Rough figures, taken from calculations and perturbed at random.

The value we adopt for the approximate HSE06 interface segregation energy with respect to a bulk-like site in GaAs of Cu as an interstitial at the interface of Al0.25Ga0.75As on GaAs(001) (1.56×10¹⁴ per cm²) is about -0.05 eV.
Property: work of separation; system: the TbTe(100) (Fm-3m)/Ba2ZrS4(001) (I4/mmm) interface (remark: this method failed a lab check: work of separation); approximate r2SCAN+rVV10 value: about 0.62 J m⁻².
In the case of Sb_As or Sb_P at the In0.5Ga0.5As/InP(001) interface (1.43 x 10^14 cm^-2), the change in the band offsets of In0.5Ga0.5As relative to InP from approximate HSE06 is about 0.0 eV.
With exchange and correlation described by approximate HSE06, the energy barrier for migration within the (1 0 0) plane for vacancy-mediated silicon diffusion on the gallium sublattice in gallium oxide (C2/m, monoclinic, β-phase, doubly negative) (remark: r2SCAN's barrier changed by +0.40 eV from the smaller supercell to the larger, so it may not be converged in the cell's size) is about 3.13 eV.
In the case of the junction between BaTiO3 and PbSnO3 (substrate: BaTiO3(001)), the valence band step from the second layer to the first layer from approximate dielectric-dependent hybrid with spin–orbit coupling is -0.19 eV.
We consider 1L-PdS2/1L-ZrSe2 (remark: this method failed a lab check: barrier for holes), for which the approximate r2SCAN+rVV10 with HSE06 band edges valence band step from the top layer to the bottom layer is about 0.5 eV.
